Estimates for ideal, clean interfaces

Nb(110)–Hf-terminated HfB2(0001) interface by ML-predicted r2SCAN+rVV10 (remark: this method has passed no lab check, and failed one on pairs that react) => interfacial cleavage energy 4.66 J/m²
cubic LaMg(110)/monoclinic Nb2Se3(10-1) interface by ML-predicted r2SCAN+rVV10 => work of separation (WoS) 1.71 J/m²
tetragonal ZrH2(101)/orthorhombic V6Si5(010) interface by ML-predicted r2SCAN+rVV10 => work of separation (WoS) 2.9 J/m²
monoclinic NbSb2(10-1)/cubic NiMnSb(111) interface by ML-predicted r2SCAN+rVV10 => work of separation (WoS) 2.07 J/m²
I41/amd WB(001) on Pm-3m LiTl(110) by ML-predicted r2SCAN+rVV10 => work of separation (WoS) 1.99 J/m²
P42/mnm MgF2(110) on P-3m1 CaO2H2(0001) by ML-predicted r2SCAN+rVV10 => work of separation (WoS) 0.34 J/m²
fluorite-type NiSi2(111)/hexagonal PrBr3(10-10) interface by ML-predicted r2SCAN+rVV10 (remark: this method failed a lab check: work of separation) => work of separation (WoS) 0.25 J/m²
rhombohedral RbErO2(10-14)/cubic CuI(110) interface by ML-predicted r2SCAN+rVV10 => work of separation (WoS) 0.45 J/m²
cubic TiRu(110)/orthorhombic ZnSb(100) interface by ML-predicted r2SCAN+rVV10 (remark: this method failed a lab check: work of separation) => work of separation (WoS) 2.46 J/m²
cubic Mo3Ge(110)/cubic Ag2O(110) interface by ML-predicted r2SCAN+rVV10 (remark: this method failed a lab check: work of separation) => work of separation (WoS) 4.7 J/m²
C49 ZrSi2(010)/hexagonal WN(10-10) interface by ML-predicted r2SCAN+rVV10 => work of separation (WoS) 2.99 J/m²
La(111)–BaF2(110) interface by ML-predicted r2SCAN+rVV10 (remark: this method failed a lab check: a work of adhesion's change between two substrates) => interfacial cleavage energy 0.75 J/m²
orthorhombic Ru2Si(001)/orthorhombic Bi2SiO5(100) interface by ML-predicted r2SCAN+rVV10 (remark: this method failed a lab check: work of separation) => work of separation (WoS) 2.23 J/m²
bcc Ta(100)/cubic Mo3Si(100) interface by ML-predicted r2SCAN+rVV10 => work of separation (WoS) 4.85 J/m²
monoclinic Sr2Ru3O10(100)/tetragonal LaCuOS(001) interface by ML-predicted r2SCAN+rVV10 (remark: this method failed a lab check: work of separation) => work of separation (WoS) 1.15 J/m²
Fm-3m Co2MnGe(110) on Cmcm Sr2Ta2O7(010) by ML-predicted r2SCAN+rVV10 (remark: this method failed a lab check: work of separation) => work of separation (WoS) 1.14 J/m²